Estimates for ideal, clean interfaces

Task: estimate the estimated r²SCAN+rVV10 result for a Pd(100)/MgTe2(100) stack (remark: this method failed a lab check: work of separation).
Answer: work of interfacial separation 2.08 J/m^2

Q: What does estimated r²SCAN+rVV10 give for a Bi(01-12)/Sb(0001) stack?
A: The work of interfacial separation is 0.36 J/m^2.

Task: estimate the estimated r²SCAN+rVV10 result for P63/mmc NiSb(10-10) on Pm-3m TiRu(110).
Answer: work of interfacial separation 2.58 J/m^2

Q: What does estimated r²SCAN+rVV10 give for Pnnm CuSe2(101) on P42/m PdS(101) (remark: this method failed a lab check: work of separation)?
A: The work of interfacial separation is 0.75 J/m^2.

Task: estimate the estimated r²SCAN+rVV10 result for an ErSb(100)/V3Ge(100) stack.
Answer: work of interfacial separation 2.07 J/m^2

Task: estimate the estimated r²SCAN+rVV10 result for a Ti3Ge(101)/NaI(110) stack (remark: this method failed a lab check: work of separation).
Answer: work of interfacial separation 0.75 J/m^2

Task: estimate the estimated r²SCAN+rVV10 result for R32 Ni3Se2(10-11) on Pnma Pt2Ge3(100).
Answer: work of interfacial separation 1.63 J/m^2

Task: estimate the estimated r²SCAN+rVV10 result for R3m NiS(10-11) on P-6m2 MoP(10-11).
Answer: work of interfacial separation 2.53 J/m^2

Q: What does estimated r²SCAN+rVV10 give for a V6Si5(010)/Ti3Al(10-10) stack?
A: The work of interfacial separation is 4.47 J/m^2.

Task: estimate the estimated r²SCAN+rVV10 result for Fm-3m Al(100) on C2/c Nb2O5(100) (remark: this method failed a lab check: work of separation).
Answer: work of interfacial separation 1.15 J/m^2

Q: What does estimated r²SCAN+rVV10 give for P6/mmm YCu5(0001) on P63/mmc CrSb(0001)?
A: The work of interfacial separation is 2.15 J/m^2.

Q: What does estimated r²SCAN+rVV10 give for a ZrGe(001)/Sn(101) stack?
A: The work of interfacial separation is 1.59 J/m^2.

Q: What does estimated r²SCAN+rVV10 give for P-3m1 Ta2C(10-10) on I4/mcm Mo5Si3(100)?
A: The work of interfacial separation is 5.57 J/m^2.

Q: What does estimated r²SCAN+rVV10 give for a MoB2(10-14)/Pd3Sn(100) stack?
A: The work of interfacial separation is 3.5 J/m^2.

Task: estimate the estimated r²SCAN+rVV10 result for Pm-3m YZn(111) on Im-3m K(111).
Answer: work of interfacial separation 0.9 J/m^2

Task: estimate the estimated r²SCAN+rVV10 result for a LaPt2(110)/TiSb2(101) stack.
Answer: work of interfacial separation 2.35 J/m^2

Task: estimate the estimated r²SCAN+rVV10 result for a VIr3(110)/Rh2P(100) stack.
Answer: work of interfacial separation 5.22 J/m^2

Q: What does estimated r²SCAN+rVV10 give for a CuAu(110)/Fe(111) stack?
A: The work of interfacial separation is 3.11 J/m^2.

Task: estimate the estimated r²SCAN+rVV10 result for a NiSb2(110)/TaGe2(10-11) stack.
Answer: work of interfacial separation 2.11 J/m^2

Q: What does estimated r²SCAN+rVV10 give for a Ta2C(01-11)/ZrMo2(111) stack?
A: The work of interfacial separation is 4.95 J/m^2.

Q: What does estimated r²SCAN+rVV10 give for Re(0001) in contact with W2B(101) (remark: this method has passed no lab check, and failed one on pairs that react)?
A: The work of separation (WoS) is 5.49 J/m^2.

Q: What does estimated r²SCAN+rVV10 give for a Ti2O3(0001)/Ta2N(0001) stack?
A: The work of interfacial separation is 3.51 J/m^2.

Q: What does estimated r²SCAN+rVV10 give for a HfRu(110)/ZrB12(110) stack?
A: The work of interfacial separation is 4.42 J/m^2.

Q: What does estimated r²SCAN+rVV10 give for Pnnm PtO2(110) on P4mm PbTiO3(100)?
A: The work of interfacial separation is 1.78 J/m^2.

Task: estimate the estimated r²SCAN+rVV10 result for a TiSi2(111) [Fddd]/CdAs2(100) stack (remark: this method failed a lab check: work of separation).
Answer: work of interfacial separation 0.95 J/m^2

Task: estimate the estimated r²SCAN+rVV10 result for a PtGe2(110)/Co2Al9(001) stack.
Answer: work of interfacial separation 2.2 J/m^2

Task: estimate the estimated r²SCAN+rVV10 result for a CoGe2(110)/TiH2(101) stack.
Answer: work of interfacial separation 2.48 J/m^2

Task: estimate the estimated r²SCAN+rVV10 result for Pt3Sn(111) in contact with ZrSi(210) (remark: this method has passed no lab check, and failed one on pairs that react).
Answer: work of separation (WoS) 3.4 J/m^2

Q: What does estimated r²SCAN+rVV10 give for a ScAl3(100)/SrTiO3(110) stack (remark: this method failed a lab check: work of separation)?
A: The work of interfacial separation is 1.48 J/m^2.

Q: What does estimated r²SCAN+rVV10 give for Pm-3n V3Sb(111) on Fm-3m CeO2(111) (remark: this method failed a lab check: work of separation)?
A: The work of interfacial separation is 3.39 J/m^2.

Q: What does estimated r²SCAN+rVV10 give for a PtCoO2(11-20)/Mo(110) stack?
A: The work of interfacial separation is 3.96 J/m^2.

Q: What does estimated r²SCAN+rVV10 give for a RuB2(100)/Ar(111) stack (remark: this method failed a lab check: work of separation)?
A: The work of interfacial separation is 0.21 J/m^2.